# Neural-network predictions for materials that may not exist (not simulated directly)

compound  theory  remark  work of separation per unit area [J m-2]
Fm-3m Rh(110) on Pmmn Ag3Sn(001)  ML-r2SCAN+rVV10  this method failed a lab check  3.3
PbSe(100)/Na$_2$PtO$_2$(011)  ML-r2SCAN+rVV10  this method failed a lab check  0.5